Estimated by a model fitted to DFT

surrogate r2SCAN+rVV10 predicts that Sb₂Te₃ (0001)/Er₂O₂Se (0001) has a work of separation of 0.3 J m-2.
surrogate r2SCAN+rVV10 predicts that TiH₂ (112)/RbPrSe₂ (0001) (remark: this method failed a lab check: work of separation) has a work of separation of 0.3 J m-2.
surrogate r2SCAN+rVV10 predicts that Pd(111) on NaF(001) (rock salt structure) (remark: this method failed a lab check: a work of adhesion's change between two substrates) has a work of separation of 0.5 J m-2.
surrogate r2SCAN+rVV10 gives LaOF (100)/SrTiO₃ (100) a work of separation of 2 J m-2.
surrogate r2SCAN+rVV10 predicts that NiGe (001)/YGa₂ (101̄1) has a work of separation of 2.2 J m-2.
surrogate r2SCAN+rVV10 predicts that Mg (0001) on SiO₂ (101) (α-cristobalite type) (remark: this method failed a lab check: a work of adhesion's change between two substrates) has a work of separation of 0.2 J m-2.
surrogate r2SCAN+rVV10 gives SrGa₄O₇ (001)/Rb₂O (110) a work of separation of 1 J m-2.
surrogate r2SCAN+rVV10 predicts that YSi (001)/RbAu (110) (remark: this method failed a lab check: work of separation) has a work of separation of 1 J m-2.
surrogate r2SCAN+rVV10 predicts that Pbcn W2C(111) on P4/nmm InBi(001) has a work of separation of 2.3 J m-2.
surrogate r2SCAN+rVV10 gives CrSBr (001)/SrTe (100) a work of separation of 0.3 J m-2.
surrogate r2SCAN+rVV10 gives ScGe (001)/Al (111) a work of separation of 1.8 J m-2.
surrogate r2SCAN+rVV10 gives Ti₈C₅ (011̄5)/rhombohedral GeTe (112̄0) (remark: this method failed a lab check: work of separation) a work of separation of 2.1 J m-2.